formula & space group & system & theory & remark & result \\
\hline
MgWO$_{3}$F$_{2}$ & #11 & - & ML-DFT (r2SCAN) & without LO-TO splitting & top optical phonon 991 cm-1 \\
amorphous As$_{16}$Sb$_{58}$Se$_{10}$S$_{16}$ & - & - & ML-DFT (r2SCAN) & a learned potential made the glass & static dielectric constant 36 \\
I-42d ZnGeAs2(101) on F-43m AlP(110) & - & - & ML-r2SCAN+rVV10 & this method failed a lab check & work of separation 0.9 J/m² \\
PmMo2Si2C & P4/mmm & (001) surface & an ML model of the study of adsorption in HSE06+D4 (starting from r2SCAN+rVV10's structures) & - & adsorption energy of CO by HSE06+D4 -1.5 eV \\